According to ML-HSE06 + SOC, the junction between Ga₀.₅₆₂₅In₀.₄₃₇₅P and CdSe, pseudomorphic on In₀.₅₃₅Al₀.₄₆₅As(001) (remark: this method failed a lab check) has a conduction band lineup (CdSe measured from In₀.₄₃₇₅Ga₀.₅₆₂₅P) of -0.54 eV.
According to ML-HSE06 + SOC, the junction between Ge₀.₈₇₅Si₀.₁₂₅ and Ge₀.₁₈₇₅Si₀.₈₁₂₅, pseudomorphic on Si₀.₂₅Ge₀.₇₅(110) (remark: this method failed a lab check) has a conduction band lineup (Si₀.₈₁₂₅Ge₀.₁₈₇₅ measured from Si₀.₁₂₅Ge₀.₈₇₅) of -0.36 eV.
According to ML-HSE06 + SOC, In0.9375Ga0.0625As/In0.125Al0.875As on GaAs0.6875P0.3125(001) (remark: this method failed a lab check) has a conduction band lineup (In₀.₁₂₅Al₀.₈₇₅As measured from In₀.₉₃₇₅Ga₀.₀₆₂₅As) of 0.67 eV.
At the ML-HSE06 + SOC level, the junction between In₀.₀₆₂₅Ga₀.₉₃₇₅As₀.₈₁₂₅P₀.₁₈₇₅ and GaAs, pseudomorphic on GaAs₀.₉₃₇₅Sb₀.₀₆₂₅(001) (remark: this method failed a lab check) shows a conduction band lineup (GaAs measured from In₀.₀₆₂₅Ga₀.₉₃₇₅As₀.₈₁₂₅P₀.₁₈₇₅) of -0.02 eV.